# Predictions of a model fitted to DFT for known or invented materials (not first-principles results)

With ML-r2SCAN, we obtain for CaCr2Ga2La (Amm2, no. 38) a plasma frequency ω_p of 1.9 eV.

Calculations on Ca8RhAu2 (C2/m) with ML-r2SCAN yield a plasma frequency ω_p of 2.7 eV.

Calculations on Al2CaLaNi4 (P-6m2, no. 187) with ML-r2SCAN yield a plasma frequency ω_p of 4.6 eV.

With ML-r2SCAN, we obtain for BaRh2Zn2 (I4/mmm, no. 139) a plasma frequency ω_p of 2.6 eV.

Calculations on La5Ge4 (R-3m) with ML-r2SCAN yield a plasma frequency ω_p of 1.7 eV.

Calculations on Sc2Ag4TaSn (R-3m) with ML-r2SCAN yield a plasma frequency ω_p of 3.2 eV.

With ML-r2SCAN, we obtain for LiSiV (Fddd, no. 70) a plasma frequency ω_p of 1.8 eV.

With ML-r2SCAN, we obtain for La3N8NbZr3 (Cm, no. 8) a plasma frequency ω_p of 3.4 eV.